La₃CoPt₂(201) (space group Pnma) / ML-DFT (r2SCAN) / surface energy: 0.87 J/m²
film of Sn(100) on IrO₂(100) (rutile type) / ML-r2SCAN+rVV10 (remark: this method failed a lab check) / work of separation: 2.37 J/m²
Sr₁₀Ca₁₀Ag₃₃ (space group C2/m) / ML-PBEsol + spin-orbit coupling / resistivity at 300 K: 24.1 μΩ cm
K3NaYBi3Te8 (space group P21) / ML-r2SCAN+rVV10 / hole mass: 0.85 m_e
TmCaOs(102) (space group Pnma) / ML-DFT (r2SCAN) / work function: 2.79 eV
W3S (space group P6322) / ML-DFT (r2SCAN) / estimated band gap: 0.00 eV
amorphous AsTeSe (atomic ratio As:Te:Se = 18:24:58) / ML-r2SCAN with HSE06's shift (remark: a learned potential made the glass; this method failed a lab check) / estimated Tauc gap: 1.09 eV
ScZn2Sn2O3F5 (space group Fmmm), F vacancy / ML-hybrid DFT (HSE06) (remark: further charges may be stable) / transition level above valence band (+1/0): 2.63 eV
Sc2RuZnC (space group P4/mmm) / ML-DFT (PBEsol) / resistivity at 300 K: 22.1 μΩ cm
MnTe (space group R3m), interstitial Te, in the growth that favours it most / ML-r2SCAN+rVV10 with HSE06 band edges (remark: further charges may be stable) / formation energy with Fermi level in mid gap: 1.98 eV
CaMgAl2Si2N6 (space group Pc), (010) surface / ML-DFT (r2SCAN) / ionization potential: 4.61 eV
NiHfSi glass (atomic ratio Ni:Hf:Si = 64:31:5) / ML-DFT (r2SCAN) (remark: a learned potential made the glass) / density: 11.43 g/cm³